# Output of a DFT surrogate for materials that may not exist (not first-principles results)

We ran ML-DFT (r2SCAN) on ScRu2Zr3 (space group #123) and found that its mean imaginary dielectric constant ε₂ due to interband transitions at wavelengths of 800 to 2500 nm is 41.3.
We ran ML-DFT (r2SCAN) on Rh3PtIn4 (space group P4/mmm) and found that its mean imaginary dielectric constant ε₂ due to interband transitions at wavelengths of 800 to 2500 nm is 21.3.
When Pt10Pd6Ni12Cu5La3 (space group #47) is calculated with ML-DFT (r2SCAN), the mean imaginary dielectric constant ε₂ due to interband transitions at wavelengths of 800 to 2500 nm is 51.6.
When LaPd2PtBi (space group I4mm) is calculated with ML-DFT (r2SCAN), the mean imaginary dielectric constant ε₂ due to interband transitions at wavelengths of 800 to 2500 nm is 32.6.
When Al6GaPd2 (space group #148) is calculated with ML-DFT (r2SCAN), the mean imaginary dielectric constant ε₂ due to interband transitions at wavelengths of 800 to 2500 nm is 51.4.
We ran ML-DFT (r2SCAN) on Ag11Zn12Sc6Eu3 (space group #2) and found that its mean imaginary dielectric constant ε₂ due to interband transitions at wavelengths of 800 to 2500 nm is 49.5.
We ran ML-r2SCAN+rVV10 on AgBi (space group Pmma) and found that its mean imaginary dielectric constant ε₂ due to interband transitions at wavelengths of 800 to 2500 nm is 33.7.
When LaCoRhAl2 (space group P4/nmm) is calculated with ML-DFT (r2SCAN), the mean imaginary dielectric constant ε₂ due to interband transitions at wavelengths of 800 to 2500 nm is 41.6.
We ran ML-DFT (r2SCAN) on Y10Ag4As2Pt5Se2 (space group #146) and found that its mean imaginary dielectric constant ε₂ due to interband transitions at wavelengths of 800 to 2500 nm is 28.2.
We ran ML-r2SCAN+rVV10 on SnGa2Te3 (space group #44) and found that its mean imaginary dielectric constant ε₂ due to interband transitions at wavelengths of 800 to 2500 nm is 7.4.
When BiNi6Ti4Ca4As10 (space group #25) is calculated with ML-r2SCAN+rVV10, the mean imaginary dielectric constant ε₂ due to interband transitions at wavelengths of 800 to 2500 nm is 20.0.
When HfCu2Zr2 (space group P4/mbm) is calculated with ML-DFT (r2SCAN), the mean imaginary dielectric constant ε₂ due to interband transitions at wavelengths of 800 to 2500 nm is 44.4.
When Sb11S16 (space group #115) is calculated with ML-DFT (r2SCAN), the mean imaginary dielectric constant ε₂ due to interband transitions at wavelengths of 800 to 2500 nm is 7.2.
When NbV2Pd8 (space group C2/m) is calculated with ML-DFT (r2SCAN), the mean imaginary dielectric constant ε₂ due to interband transitions at wavelengths of 800 to 2500 nm is 54.2.
When Sc2Ag3Mg (space group #191) is calculated with ML-DFT (r2SCAN), the mean imaginary dielectric constant ε₂ due to interband transitions at wavelengths of 800 to 2500 nm is 33.7.
We ran ML-DFT (r2SCAN) on PtPdZn4Mn2 (space group #2) and found that its mean imaginary dielectric constant ε₂ due to interband transitions at wavelengths of 800 to 2500 nm is 35.8.
When Pt6GaInAl (space group #189) is calculated with ML-DFT (r2SCAN), the mean imaginary dielectric constant ε₂ due to interband transitions at wavelengths of 800 to 2500 nm is 32.3.
When Be8Cu3Si (space group #156) is calculated with ML-DFT (r2SCAN), the mean imaginary dielectric constant ε₂ due to interband transitions at wavelengths of 800 to 2500 nm is 34.1.
We ran ML-DFT (r2SCAN) on In2CuLa (space group #63) and found that its mean imaginary dielectric constant ε₂ due to interband transitions at wavelengths of 800 to 2500 nm is 30.3.
When IrRh2In8 (space group #12) is calculated with ML-DFT (r2SCAN), the mean imaginary dielectric constant ε₂ due to interband transitions at wavelengths of 800 to 2500 nm is 36.2.
We ran ML-r2SCAN+rVV10 on Bi2La3S (space group #71) and found that its mean imaginary dielectric constant ε₂ due to interband transitions at wavelengths of 800 to 2500 nm is 3.9.
When La3IrPt2Sn3 (space group P-62m) is calculated with ML-DFT (r2SCAN), the mean imaginary dielectric constant ε₂ due to interband transitions at wavelengths of 800 to 2500 nm is 16.9.
When Zr3Ge (space group #221) is calculated with ML-DFT (r2SCAN), the mean imaginary dielectric constant ε₂ due to interband transitions at wavelengths of 800 to 2500 nm is 49.1.
When Nb4P3 (space group #63) is calculated with ML-DFT (r2SCAN), the mean imaginary dielectric constant ε₂ due to interband transitions at wavelengths of 800 to 2500 nm is 47.0.